Note: every value here is a machine-learned estimate of the named method's result; none was calculated or measured. Some random noise has been added.

For a system consisting of a single Cu interstitial added to a vacancy decorated with one As on adjacent substitutional sites in Si, the ML-predicted HSE06 interstitial trapping energy (energy before capture minus energy after, neutral charge states throughout) is 4.0 eV.
[ML-predicted HSE06] The incremental binding energy (separate cluster and interstitial minus the combined complex, all neutral) for the defect in diamond-cubic Ge (Fd-3m) made by adding one Pt atom in an interstitial position to a single PV defect is 4.03 eV.
With exchange and correlation described by ML-predicted HSE06, the attachment energy (one extra neutral interstitial joining a neutral cluster, positive if bound) for the complex formed when the W interstitial joins a monovacancy with one Te substituted in its first shell in diamond-cubic Ge (Fd-3m, cubic) is about 2.27 eV.
For reference, the ML-predicted HSE06 binding energy (positive if they attract) (between neutral defects) for an interstitial Hf atom neighboring Mg on a lattice site ($\mathrm{Hf_{i}}$–$\mathrm{Mg_{Ge}}$) in α-Ge is 2.3 eV.
For diamond-cubic Ge (Fd-3m) containing the Hf interstitial attached to a single Mg4V defect, we find the ML-predicted HSE06 neutral-interstitial binding energy to be 2.1 eV.
Turning to interstitial W trapped by a complex of one vacancy and four In on adjoining lattice sites in Si, the ML-predicted HSE06 interstitial trapping energy (energy before capture minus energy after, neutral charge states throughout) amounts to 1.3 eV.
